Q: What does ML-r2SCAN give for a Va<sub>O</sub><sup>×</sup> center in Na<sub>2</sub>EuIO<sub>6</sub> [P2<sub>1</sub>/c] (under oxygen-rich conditions)?
A: The formation energy is 1.7 eV.

Q: What does ML-r2SCAN give for a Va<sub>In</sub><sup>×</sup> center in Sr<sub>2</sub>Rh<sub>4</sub>InSn<sub>3</sub> [P-4m2] (under indium-rich conditions)?
A: The formation energy is 1.9 eV.

Q: What does ML-r2SCAN give for a Va<sub>O</sub><sup>×</sup> center in ZrMoO<sub>4</sub> [P2/c] (under oxygen-rich conditions)?
A: The formation energy is 5.2 eV.

Q: What does ML-r2SCAN give for a Va<sub>N</sub><sup>×</sup> center in Hf<sub>2</sub>N<sub>3</sub> [P-4m2] (under nitrogen-rich conditions)?
A: The formation energy is -0.8 eV.

Task: estimate the ML-r2SCAN result for a neutral Pd vacancy in ZrTiCoPd [P4mm] (Pd-rich).
Answer: formation energy 2.1 eV

Q: What does ML-r2SCAN give for a Va<sub>Cu</sub><sup>×</sup> center in PdCu<sub>7</sub>Al<sub>6</sub> [R-3m] (under copper-rich conditions)?
A: The formation energy is 0.2 eV.

Q: What does ML-r2SCAN give for a neutral O vacancy in TmVO4 [I41/a] (O-rich)?
A: The formation energy is 5.0 eV.

Task: estimate the ML-r²SCAN+U result for a Va<sub>O</sub><sup>×</sup> center in BaSrMn<sub>2</sub>O<sub>5</sub> [Pbam] (under oxygen-rich conditions).
Answer: formation energy 3.8 eV